Predictions of a model fitted to DFT for known or invented materials

| compound | space group | functional | result |
|---|---|---|---|
| Y-Co-Zn compound Y3Co2Zn9 | Immm, no. 71 | ML-DFT-r2SCAN | ε″ (interband, 0.75 eV) 61 |
| C10H6CuAs4O4 | P21/c, no. 14 | ML-r2SCAN+rVV10 shifted to the HSE06 gap | energy at which direct absorption first reaches 1 per micrometre 3.0 eV |
| interface of ZnxCd1−xSe (x = 0.3125) with InP, strained to Zn0.125Cd0.875Se (001) | - | ML-HSE06 + SOC | predicted Eg(Zn0.3125Cd0.6875Se) 1.5 eV |
| Y-Mg-Au compound Y5Mg4Au | P-31m, no. 162 | ML-DFT-r2SCAN | cohesive energy per atom with spin-orbit coupling (SOC) 3.3 eV per atom |